Rough figures, taken from calculations and perturbed at random

* α-Al2O3, Ti_Al-Zn_Al pair: approximate HSE06 binding energy (positive if they attract) (Ti_Al(0) + Zn_Al(-1) → Ti_Al–Zn_Al(-1)) 0.11 eV
* HfZrO4 [Pc], W on the Hf site beside a Sr atom occupying a Hf site, an ordered alloy: approximate HSE06 (remark: some electrons of Sr_Hf–W_Hf(-5) may be the host's own; Sr_Hf–W_Hf(-5) may not be converged) transition level above valence band (-3/-5) 4.9 eV
* zinc-blende SiGe [F-43m], boron atom occupying a germanium site next to a vacancy on the germanium site, an ordered alloy: approximate HSE06 (remark: B_Ge–v_Ge(-1) can rearrange into a lower defect; B_Ge–v_Ge(-2) can rearrange into a lower defect) transition level above valence band (-1/-2) 0.71 eV
* ZnTe [F-43m], phosphorus migration by the interstitial mechanism, zinc-blende, charge -1: approximate r2SCAN (remark: The final single points moved r2SCAN's barrier by -0.15 eV, so it depends on the k-points, or on which electronic state a run finds) migration enthalpy (at least along [1 0 -1]) 0.35 eV
* wurtzite ZnO, nearest-neighbor pair of a vacant Zn site and F substituting for O: approximate HSE06 binding energy of the +1 complex 0.8 eV
* zinc-blende GaSb [F-43m], Zn on the Ga site beside a Ga atom occupying a Sb site: approximate HSE06 (remark: Ga_Sb(-1) may not be converged) binding energy of the complex formed via Ga_Sb(-1) + Zn_Ga(-1) → Ga_Sb–Zn_Ga(-2) -0.14 eV
* 4H-SiC, Be at a Si site paired with Sc at a Si site: approximate HSE06 (remark: Be_Si–Sc_Si can rearrange into a lower defect) binding energy (positive if they attract) (Be_Si(-2) + Sc_Si(-1) → Be_Si–Sc_Si(-3)) -0.88 eV
* m-HfO2, Ca_Hf-Sn_Hf pair: approximate HSE06 (remark: the host may rearrange around Ca_Hf–Sn_Hf(0); the host may rearrange around Ca_Hf(0)) binding energy of the 0 complex 0.2 eV
* Y3Al5O12 [Ia-3d], Ni(i) with charge +2, garnet, unpaired electrons: 2: approximate r2SCAN migration enthalpy (in all three dimensions) 0.72 eV
* Ga2O3 [C2/m], Hf migration by the interstitial mechanism, β-phase, charge +4: approximate r2SCAN (remark: In r2SCAN a form with the displaced host atom further from the guest, or the host further rearranged, lies up to 0.4 eV below the lowest compact form) diffusion barrier (along [0 0 1]) 1.06 eV
* monoclinic ZrO2 [P21/c], C replacing an O atom paired with substitutional Ca on the Zr sublattice: approximate HSE06 (remark: the host may rearrange around C_O–Ca_Zr(+2)) energy of the +4/+2 transition above the valence band top 2.96 eV
* wurtzite AlN, calcium on the aluminum site paired with lithium substituting for aluminum: approximate HSE06 (remark: the host may rearrange around Ca_Al–Li_Al(+2); the host may rearrange around Ca_Al–Li_Al(+1)) thermodynamic +2/+1 level above the valence band 0.24 eV
* wurtzite GaN, Be substituting for Ga in the first coordination shell of substitutional Mn on the Ga site: approximate HSE06 stabilization energy of the pair in Be_Ga(-1) + Mn_Ga(0) → Be_Ga–Mn_Ga(-1) 0.18 eV
* GeO2, B in interstitial configuration in charge state +3, α-quartz: approximate r2SCAN (remark: r2SCAN's barrier changed by +0.32 eV from the smaller supercell to the larger, so it may not be converged in the cell's size) migration barrier (along [0 0 1]) 1.25 eV
* hexagonal La2O3, Sr on the La sublattice paired with N substituting for O at nearest-neighbour distance: approximate HSE06 (remark: N_O–Sr_La(+6) may not be converged; the host may rearrange around N_O–Sr_La(+4); N_O–Sr_La(+4) may not be converged) +6/+4 ionization level above the VBM 0.95 eV
* SnO2 [P42/mnm], Ru migration by the interstitial mechanism, rutile, charge +2: approximate r2SCAN (remark: At the highest saddle the closed shell isn't the lowest electronic state; If the spin changes on the way, to 2 unpaired electrons, the barrier in r2SCAN could be as low as 1.88 eV) kinetic barrier to long-range diffusion (in all three dimensions) 2.9 eV
* cubic BN, diffusing Zr interstitials in the +4 charge state: approximate r2SCAN (remark: In r2SCAN a form with the displaced host atom further from the guest, or the host further rearranged, lies up to 0.6 eV below the lowest compact form) migration energy (in all three dimensions) 3.66 eV
* hafnon (HfSiO4), single B atom replacing Si immediately neighbouring a single F atom replacing O: approximate HSE06 binding energy (positive if they attract) (between neutral defects) 6.33 eV
* rutile TiO2, substitutional Mg on the Ti site and substitutional Nb on the Ti site on neighbouring sites: approximate HSE06 (remark: sensitive to the host's soft mode; the host may rearrange around Mg_Ti–Nb_Ti(+1)) +1/-1 charge-state transition energy above the VBM 0.1 eV
* antiferrodistortive SrTiO3, vacancy of Sr next to interstitial H: approximate HSE06 (remark: sensitive to the host's soft mode; the perfect host can distort, which the reference lacks) stabilization energy of the pair in v_Sr(-2) + H_i(+1) → v_Sr–H_i(-1) 0.99 eV
* α-quartz SiO2, nearest-neighbour pair of substitutional Mg on the Si site and Al on the Si sublattice: approximate HSE06 (remark: Al_Si–Mg_Si(-3) may not be converged) energy of the -2/-3 transition above the valence band top 5.74 eV
* zinc-blende InP [F-43m], S on P's site next to a vacancy of P: approximate HSE06 (remark: the host may rearrange around S_P–v_P(0)) defect-pair binding energy for S_P(+1) + v_P(-1) → S_P–v_P(0) 0.35 eV
* diamond cubic Si, selenium on the silicon site next to interstitial fluorine: approximate HSE06 neutral binding energy 2.19 eV
* cubic Y2O3 [Ia-3], F_O substitutional defect directly beside substitutional F on the O site: approximate HSE06 charge-neutral pair binding energy 0.37 eV